# Machine-learning estimates for possibly hypothetical materials

1. Ge3LuSc2 (Cmcm): ML-DFT-r2SCAN minimum plasma energy ħω_p 2.20 eV
2. BaCa6Mg4As8 (P-3m1): ML-r²SCAN+rVV10 maximum phonon gap 11 cm^-1